Crystal & Method & Remark & Schottky barrier to the conduction band [eV] \\
\hline
gallium antimonide (110)–CuZn interface & ML-r2SCAN with HSE06 band edges & this method failed a lab check & 0.4 \\
germanium (111)–TiIr interface & ML-r2SCAN with HSE06 band edges & this method failed a lab check & 0.5 \\
gallium nitride (10-10)–ruthenium diboride interface & ML-r2SCAN with HSE06 band edges & this method failed a lab check & 0.6 \\
gallium nitride (10-10)–TiRu interface & ML-r2SCAN with HSE06 band edges & this method failed a lab check & 0.6 \\
aluminum nitride (0001)–TiAl2 interface & ML-r2SCAN with HSE06 band edges & this method failed a lab check & 2.8 \\
gallium nitride (000-1)–niobium disilicide interface & ML-r2SCAN with HSE06 band edges & this method failed a lab check & 0.1 \\
H-terminated diamond (100)–yttrium antimonide interface & ML-r2SCAN with HSE06 band edges & this method failed a lab check & 3.9 \\
InAlAs2 (001)–europium interface & ML-r2SCAN with HSE06 band edges & this method failed a lab check & 0.1 \\
Pt5Ga3 on AlSb(110) & ML-r2SCAN with HSE06 band edges & this method failed a lab check & 1.0 \\
O-terminated diamond (111)–Y3Ge5 interface & ML-r2SCAN with HSE06 band edges & this method failed a lab check & 4.2 \\
InGaP2 (001)–ScIn3 interface & ML-r2SCAN with HSE06 band edges & this method failed a lab check & 0.5 \\
silicon (111)–yttrium antimonide interface & ML-r2SCAN with HSE06 band edges & this method failed a lab check & 0.4 \\
zinc telluride (110)–Pd2Ga interface & ML-r2SCAN with HSE06 band edges & this method failed a lab check & 1.2 \\
In2AsP (001)–PtSn interface & ML-r2SCAN with HSE06 band edges & this method failed a lab check & 0.0 \\
Ga2AsSb (001)–dirhodium phosphide interface & ML-r2SCAN with HSE06 band edges & this method failed a lab check & 0.2 \\
InGaAs2 (001)–Mo3Ge interface & ML-r2SCAN with HSE06 band edges & this method failed a lab check & 0.0 \\
Mo3Os on ZnO(10-10) & ML-r2SCAN with HSE06 band edges & this method failed a lab check & 0.0 \\
gallium nitride (10-10)–ZrRu2 interface & ML-r2SCAN with HSE06 band edges & this method failed a lab check & 0.9 \\
AlGaSb2 (001)–RhIn interface & ML-r2SCAN with HSE06 band edges & this method failed a lab check & 0.5 \\
cadmium sulfide (0001)–AuCu interface & ML-r2SCAN with HSE06 band edges & this method failed a lab check & 0.5 \\
c-BN (110)–AuCu interface & ML-r2SCAN with HSE06 band edges & this method failed a lab check & 2.5 \\
SiGe (100)–PtIn2 interface & ML-r2SCAN with HSE06 band edges & this method failed a lab check & 0.8 \\
gallium nitride (0001)–trivanadium silicide interface & ML-r2SCAN with HSE06 band edges & this method failed a lab check & 0.4 \\
silicon (100)–TiNi2Ga interface & ML-r2SCAN with HSE06 band edges & this method failed a lab check & 0.4 \\
cadmium telluride (110)–VAu2 interface & ML-r2SCAN with HSE06 band edges & this method failed a lab check & 0.2 \\
InGaP2 (110)–molybdenum monoboride interface & ML-r2SCAN with HSE06 band edges & this method failed a lab check & 0.7 \\
N-terminated diamond (111)–YIr interface & ML-r2SCAN with HSE06 band edges & this method failed a lab check & 1.1 \\
diamond (100)–MgEr interface & ML-r2SCAN with HSE06 band edges & this method failed a lab check; 4f levels left out & 4.4 \\
ZrRh3 on β-Ga2O3(100) & ML-r2SCAN with HSE06 band edges & this method failed a lab check & 0.4 \\
silicon (110)–Lu5Si3 interface, with Mg segregation & ML-r2SCAN with HSE06 band edges & this method failed a lab check & 0.3 \\
silicon (110)–Pt3Pb interface & ML-r2SCAN with HSE06 band edges & this method failed a lab check & 0.6 \\
InGaP2 (001)–niobium-germanium interface & ML-r2SCAN with HSE06 band edges & this method failed a lab check & 0.8 \\